Machine-learning estimates, not calculations

ML-predicted r2SCAN+rVV10 gives a film of VTc(110) on Pd(110) a work of separation of 4.48 J/m².

ML-predicted r2SCAN+rVV10 predicts that a film of ZrTe5(010) on Zn(10-10) has a work of separation of 0.33 J/m².

ML-predicted r2SCAN+rVV10 gives a film of W2C(010) on AlAsO4(01-12) (remark: this method failed a lab check: work of separation) a work of separation of 2.83 J/m².

ML-predicted r2SCAN+rVV10 gives the interface between Zr(0001) and B-terminated W2B(001) (remark: this method has passed no lab check, and failed one on pairs that react) a work of separation of 4.72 J/m².

ML-predicted r2SCAN+rVV10 predicts that Cmcm CrB(010) on Pm-3m SrTl(100) has a work of separation of 2.91 J/m².

ML-predicted r2SCAN+rVV10 predicts that a film of Al4C3(0001) on CaI2(0001) has a work of separation of 0.24 J/m².

ML-predicted r2SCAN+rVV10 gives Fm-3m Ag(111) on Pm-3m TmAu(111) a work of separation of 2.2 J/m².

ML-predicted r2SCAN+rVV10 gives the interface between AgMg(110) and HfSi2(111) (remark: this method has passed no lab check, and failed one on pairs that react) a work of separation of 1.99 J/m².